Task: estimate the ML-r2SCAN result for a (10-10)-oriented surface of TaSc3B6 in P63/mcm.
Answer: surface energy 2.64 J/m2